Estimated by a model fitted to DFT

surrogate HSE run on diamond-cubic Ge [Fd-3m], Cl on Ge's site next to N on Ge's site finished: binding energy of the complex for neutral defects (energy released on pairing) = 2.43 eV
estimated HSE run on monoclinic hafnium dioxide [No. 14], nearest-neighbor Se_O–Si_Hf pair finished: binding energy of the complex for (Se_O–Si_Hf)^•••••• formed from Se_O^•••••• + Si_Hf^× (energy released on pairing) = 2.85 eV
estimated r²SCAN run on GaN [P63mc], Re migration by the interstitial mechanism, wurtzite, charge +1 finished: migration barrier = 1.49 eV
ML-estimated r²SCAN run on Ga2O3 [C2/m], Cu migration by the vacancy mechanism, β-phase, on Ga's site, paired with a vacancy of Ga, charge -4 finished: migration barrier = 1.87 eV
surrogate HSE run on α-quartz SiO2 [P3221], Re on Si's site next to a vacancy of O finished: binding energy of the complex for neutral defects (energy released on pairing) = 1.27 eV
surrogate r²SCAN run on titanium(IV) oxide [No. 136], Ge diffusing interstitially, rutile, neutral charge state finished: migration barrier = 0.86 eV
ML-estimated HSE run on α-Al2O3 [R-3c], Si on O's site next to Zn on Al's site (remark: shallow levels aren't counted) finished: (2-/-) charge transition level below the CBM = 3.29 eV
surrogate HSE run on 4H-carborundum, nearest-neighbor P_Si–Sb_C pair finished: binding energy of the complex for (P_Si–Sb_C)^× formed from P_Si^• + Sb_C^• + 2 e⁻ (energy released on pairing) = 0.73 eV
ML-predicted HSE run on rutile germanium oxide, nearest-neighbor Ti_Ge–H_i pair finished: binding energy of the complex for p-type limit, EF = Ev (energy released on pairing) = 0.09 eV
ML-HSE run on bixbyite yttrium(III) oxide, nearest-neighbor La_Y–Zn_Y pair (remark: shallow levels aren't counted) finished: (-/0) charge transition level above the VBM = 1.12 eV
estimated HSE run on hafnium zirconate [No. 7], nearest-neighbor S_O–W_Hf pair, alloy with ordered site occupancy finished: binding energy of the complex for (S_O–W_Hf)^•• formed from S_O^× + W_Hf^•• (energy released on pairing) = 0.8 eV
surrogate r²SCAN run on tin(II) oxide [No. 129], N diffusing interstitially, tetragonal, 1+ charge state finished: migration barrier = 1.25 eV